* Cu1 Sc1 Sn1 Te3 (#4), tin-on-tellurium antisite, in the growth limit that most favours this defect: ML-r²SCAN+rVV10 with HSE06 band edges (remark: further charges may be stable) charge-state 0 formation energy (E$_{F}$ at the VB maximum) 1.9 eV
* B1 Ga3 P4 (#121), gallium-on-boron antisite, in the growth limit that most favours this defect: ML-r²SCAN with HSE06 band edges (remark: further charges may be stable) charge-state 0 formation energy (E$_{F}$ at the VB maximum) 0.0 eV
* La2 Te3 (#70), vacancy on the lanthanum sublattice, in the growth limit that most favours this defect: ML-r²SCAN+rVV10 with HSE06 band edges (remark: further charges may be stable) charge-state 0 formation energy (E$_{F}$ at the VB maximum) 2.5 eV
* B1 Ba1 F3 O4 Sc2 (#1), oxygen-on-fluorine antisite, in the growth limit that most favours this defect: ML-r²SCAN with HSE06 band edges (remark: further charges may be stable) charge-state 0 formation energy (E$_{F}$ at the VB maximum) 1.6 eV
* TbPO4 (I41/amd), Al on Tb's site, in the growth that favours it most: ML-r²SCAN with HSE06 band edges (remark: further charges may be stable) charge-state 0 formation energy (E$_{F}$ at the VB maximum) 2.3 eV
* Ba2RuF8 (C2/m), Ba vacancy, in the growth that favours it most: ML-r²SCAN with HSE06 band edges (remark: further charges may be stable) charge-state 0 formation energy (E$_{F}$ at the VB maximum) 3.2 eV
* Al1 C1 O1 Sc1 (#186), aluminum-site silicon, in the growth limit that most favours this defect: ML-r²SCAN with HSE06 band edges (remark: further charges may be stable) charge-state 0 formation energy (E$_{F}$ at the VB maximum) 1.2 eV
* Al1 Ga3 P4 (#215), gallium-site magnesium, in the growth limit that most favours this defect: ML-r²SCAN with HSE06 band edges (remark: further charges may be stable) charge-state 0 formation energy (E$_{F}$ at the VB maximum) 1.6 eV
* As4 Cd1 Ga2 Ge1 (#121), arsenic-site carbon, in the growth limit that most favours this defect: ML-r²SCAN+rVV10 with HSE06 band edges (remark: further charges may be stable) charge-state 0 formation energy (E$_{F}$ at the VB maximum) 2.7 eV
* Ge3 Se2 Te1 (#156), tellurium-site fluorine, in the growth limit that most favours this defect: ML-r²SCAN+rVV10 with HSE06 band edges (remark: further charges may be stable) charge-state 0 formation energy (E$_{F}$ at the VB maximum) 1.6 eV
* Ba2 C1 O4 (#14), barium-site potassium, in the growth limit that most favours this defect: ML-r²SCAN with HSE06 band edges (remark: further charges may be stable) charge-state 0 formation energy (E$_{F}$ at the VB maximum) 0.8 eV
* Cu1 In1 S4 Zn2 (#121), zinc-site gallium, in the growth limit that most favours this defect: ML-r²SCAN with HSE06 band edges (remark: further charges may be stable) charge-state 0 formation energy (E$_{F}$ at the VB maximum) 1.1 eV